These calculated values have been blurred a little, so none is exact

Crystal & Symmetry & System & Theory & Remark & Transition level above valence band (+2/+1) [eV] \\
\hline
polar orthorhombic HfO$_2$ & No. 29 & Zr–La defect pair (Zr$_\text{Hf}$–La$_\text{Hf}$) & approximate DFT-HSE06 & the host may rearrange around La_Hf–Zr_Hf(+1); the host may rearrange around La_Hf–Zr_Hf(+2) & 0.68 \\